Estimated by a model fitted to DFT

{"formula": "wurtzite ZnO", "case": "Mg on Zn's site next to Ti on Zn's site", "xc": "ML-predicted HSE06", "pair binding energy (Mg_Zn(0) + Ti_Zn(+2) → Mg_Zn–Ti_Zn(+2)) [eV]": 0.03}
{"formula": "fluorite CaF2", "case": "Sr-on-Ca substitution next to substitutional Sr on the Ca site", "xc": "surrogate HSE06", "remark": "shallow levels aren't counted", "+1/0 level, VBM-referenced [eV]": 0.81}
{"formula": "4H-SiC", "case": "N in place of one Si atom next to Se on the C site", "xc": "ML-estimated HSE06", "remark": "shallow levels aren't counted", "ε(+3/+2) referenced to the valence band edge [eV]": 0.31}
{"formula": "Al2O3", "case": "As_O with a neighbouring V_O with charge -1, θ-phase", "xc": "estimated r2SCAN", "migration barrier [eV]": 4.22}
{"formula": "CuAu-I ordered InGaAs2", "sg": "P-4m2", "case": "complex of Be replacing a Ga atom and Li in place of one In atom, an ordered alloy", "xc": "surrogate HSE06", "binding energy (positive if they attract) (between neutral defects) [eV]": 0.2}
{"formula": "zinc-blende GaP", "case": "Li on Ga's site next to Sn on Ga's site", "xc": "estimated HSE06", "remark": "shallow levels aren't counted", "ε(0/-1) − E_V [eV]": 0.28}
{"formula": "SiGe", "sg": "F-43m", "case": "interstitially diffusing Ru in charge state +2, ordered zinc-blende", "xc": "ML-HSE06", "migration enthalpy [eV]": 1.37}
{"formula": "InGaZnO4", "sg": "P2/m", "case": "interstitial Be adjacent to the Fe interstitial, an ordered alloy", "xc": "ML-predicted HSE06", "complex binding energy with E_F at the valence band's top [eV]": -1.52}
{"formula": "MgO", "sg": "Fm-3m", "case": "vacancy-mediated C diffusion, rock-salt, on Mg's site, paired with a vacancy of Mg, charge 0", "xc": "surrogate HSE06", "energy barrier for diffusion (excluding formation) [eV]": 2.73}
{"formula": "monoclinic zirconia", "case": "Ta at the Zr position adjacent to vanadium at an interstitial site", "xc": "surrogate HSE06 hybrid DFT", "association energy (positive = bound) for neutral defects [eV]": 0.54}
{"formula": "diamond (C)", "case": "Be on C's site next to interstitial Na", "xc": "ML-estimated HSE06", "binding energy evaluated at the valence band's top [eV]": 1.71}
{"formula": "HfO2", "case": "Br_O with a neighbouring V_O, q = +1, polar orthorhombic", "xc": "ML-predicted r2SCAN", "long-range migration barrier [eV]": 2.7}
{"formula": "wurtzite GaN", "case": "nearest-neighbor pair of Zr substituting for Ga and Cd at a Ga site", "xc": "ML-HSE06", "remark": "shallow levels aren't counted", "transition level above valence band (+1/0) [eV]": 0.07}
{"formula": "β-Ga2O3", "sg": "C2/m", "case": "C_Ga-P_O complex", "xc": "ML-estimated HSE06", "remark": "shallow levels aren't counted", "E(+4/+2) − E_VBM [eV]": 1.79}
{"formula": "quartz-type GeO2", "case": "Na on Ge's site next to Ti on Ge's site", "xc": "estimated HSE06", "remark": "shallow levels aren't counted", "transition level above valence band (+2/+1) [eV]": 0.49}
{"formula": "B3 AlAs", "case": "interstitial Cl atom paired with the V_As defect at nearest-neighbour distance", "xc": "surrogate HSE06", "binding energy (positive if they attract) (between neutral defects) [eV]": 2.55}
{"formula": "C-type Y2O3", "case": "Hf on Y's site next to Nb on Y's site", "xc": "ML-HSE06", "remark": "shallow levels aren't counted", "transition level above valence band (0/-1) [eV]": 5.37}
{"formula": "wurtzite AlN", "case": "nearest-neighbour configuration of In at a site normally held by Al and the Te_N substitutional defect", "xc": "estimated HSE06", "binding energy evaluated at mid-gap [eV]": 0.01}
{"formula": "garnet Y3Al5O12", "case": "Ta(i)(+5)", "xc": "ML-estimated r2SCAN", "kinetic barrier to long-range diffusion [eV]": 1.82}
{"formula": "CdTe", "sg": "F-43m", "case": "Te-site S with an adjacent Te vacancy [0], zinc-blende", "xc": "ML-predicted r2SCAN", "migration barrier [eV]": 1.59}
{"formula": "germanium", "case": "extra Cr atom between lattice sites adjacent to substitutional P on the Ge site", "xc": "ML-HSE06", "energy released by the reaction P_Ge(+1) + Cr_i(0) → P_Ge–Cr_i(+1) [eV]": 0.27}
{"formula": "YF3", "sg": "Pnma", "case": "W interstitial in the +3 charge state, orthorhombic", "xc": "ML-estimated r2SCAN", "rate-limiting migration barrier [eV]": 2.02}
{"formula": "anatase TiO2", "case": "nearest-neighbor pair of a H atom at an interstitial site and W in place of one Ti atom", "xc": "ML-estimated HSE06", "remark": "shallow levels aren't counted", "transition level above valence band (+3/+2) [eV]": 3.13}
{"formula": "antiferrodistortive SrTiO3", "case": "C substituting for O paired with Ga substituting for Ti at nearest-neighbour distance", "xc": "ML-HSE06", "complex binding energy, C_O(0) + Ga_Ti(-1) → C_O–Ga_Ti(-1) [eV]": 0.35}
{"formula": "wurtzite BeO", "case": "nearest-neighbor pair of a Cr_i interstitial and an Y_Be substitution", "xc": "ML-estimated HSE06", "pair binding energy at total charge +2 [eV]": -0.43}
{"formula": "α-quartz SiO2", "sg": "P3221", "case": "complex of a Na interstitial and an O interstitial", "xc": "estimated HSE06", "fixed-charge binding energy for Na_i(+1) + O_i(0) → Na_i–O_i(+1) [eV]": 0.22}
{"formula": "silicon", "case": "extra, interstitial lithium atom beside a cobalt interstitial", "xc": "ML-predicted HSE06", "binding energy with the Fermi level at mid-gap [eV]": -0.28}